{"compound": "a-Se₀.₇₉In₀.₁₂Sb₀.₀₉", "method": "ML-r²SCAN+rVV10", "remark": "a learned potential made the glass", "formation energy [eV/atom]": -0.15}
{"compound": "amorphous N82Ge18 oxide", "method": "ML-r²SCAN+rVV10", "remark": "a learned potential made the glass", "formation energy [eV/atom]": -1.15}
{"compound": "a-Te₀.₃₈As₀.₂₉Sb₀.₂P₀.₁₃", "method": "ML-r²SCAN+rVV10", "remark": "a learned potential made the glass", "formation energy [eV/atom]": 0.09}
{"compound": "amorphous Ta74Ti17Sr5La4 oxide", "method": "ML-r²SCAN+rVV10", "remark": "a learned potential made the glass", "formation energy [eV/atom]": -3.13}
{"compound": "a-Al₀.₅₈Sc₀.₁₆Zr₀.₁₆Nb₀.₁O₁.₆₈", "method": "ML-r²SCAN+rVV10", "remark": "a learned potential made the glass", "formation energy [eV/atom]": -3.34}
{"compound": "amorphous Al₀.₄₈Ni₀.₄₄P₀.₀₈ alloy", "method": "ML-r2SCAN meta-GGA", "remark": "a learned potential made the glass", "formation energy [eV/atom]": -0.46}
{"compound": "a-In₀.₄₅Ti₀.₃₃Al₀.₁₇Ga₀.₀₅O₁.₆₆", "method": "ML-r²SCAN+rVV10", "remark": "a learned potential made the glass", "formation energy [eV/atom]": -2.60}
{"compound": "amorphous Si48La28Ca24 oxynitride with 60% N", "method": "ML-r²SCAN+rVV10", "remark": "a learned potential made the glass", "formation energy [eV/atom]": -2.16}
{"compound": "a-Y₀.₄₇Si₀.₂₂La₀.₁₆Zr₀.₁₅O₁.₆₉", "method": "ML-r²SCAN+rVV10", "remark": "a learned potential made the glass", "formation energy [eV/atom]": -3.65}
{"compound": "amorphous Fe49Si24Ni15Cr12", "method": "ML-r2SCAN meta-GGA", "remark": "a learned potential made the glass", "formation energy [eV/atom]": -0.06}
{"compound": "amorphous Te36S64", "method": "ML-r²SCAN+rVV10", "remark": "a learned potential made the glass", "formation energy [eV/atom]": 0.12}
{"compound": "amorphous S43Ge33Te24", "method": "ML-r²SCAN+rVV10", "remark": "a learned potential made the glass", "formation energy [eV/atom]": -0.15}
{"compound": "amorphous tungsten aluminum titanium oxynitride (Al/(W+Al+Ti) = 0.42, Ti/(W+Al+Ti) = 0.06, N/(N+O) = 0.58)", "method": "ML-r²SCAN+rVV10", "remark": "a learned potential made the glass", "formation energy [eV/atom]": -1.68}
{"compound": "amorphous Co76Zr21B3", "method": "ML-r2SCAN meta-GGA", "remark": "a learned potential made the glass", "formation energy [eV/atom]": -0.04}
{"compound": "a-Ge₀.₆₄S₀.₂₈Te₀.₀₈", "method": "ML-r²SCAN+rVV10", "remark": "a learned potential made the glass", "formation energy [eV/atom]": 0.00}
{"compound": "amorphous Hf66Mg24Zr10 oxynitride with 6% N", "method": "ML-r²SCAN+rVV10", "remark": "a learned potential made the glass", "formation energy [eV/atom]": -3.45}
{"compound": "a-Te₀.₅₂As₀.₃In₀.₁₈", "method": "ML-r²SCAN+rVV10", "remark": "a learned potential made the glass", "formation energy [eV/atom]": -0.07}
{"compound": "a-Hf₀.₃₃Sn₀.₃₂In₀.₁₉Ga₀.₁₆O₁.₈₂", "method": "ML-r²SCAN+rVV10", "remark": "a learned potential made the glass", "formation energy [eV/atom]": -2.46}
{"compound": "amorphous 66.7SiO₂·26La₂O₃·7.3Al₂O₃", "method": "ML-r²SCAN+rVV10", "remark": "a learned potential made the glass", "formation energy [eV/atom]": -3.36}
{"compound": "amorphous Sb27Si14Se59", "method": "ML-r²SCAN+rVV10", "remark": "a learned potential made the glass", "formation energy [eV/atom]": -0.26}
{"compound": "amorphous Al90Si10 oxynitride with 45% N", "method": "ML-r²SCAN+rVV10", "remark": "a learned potential made the glass", "formation energy [eV/atom]": -2.29}
{"compound": "amorphous Co₀.₇₁Fe₀.₂B₀.₀₉ alloy", "method": "ML-r2SCAN meta-GGA", "remark": "a learned potential made the glass", "formation energy [eV/atom]": 0.07}
{"compound": "a-Se₀.₅₁P₀.₂S₀.₁₇Ge₀.₁₂", "method": "ML-r²SCAN+rVV10", "remark": "a learned potential made the glass", "formation energy [eV/atom]": -0.10}
{"compound": "a-Te₀.₄₃Ge₀.₃₁In₀.₂₆", "method": "ML-r²SCAN+rVV10", "remark": "a learned potential made the glass", "formation energy [eV/atom]": -0.08}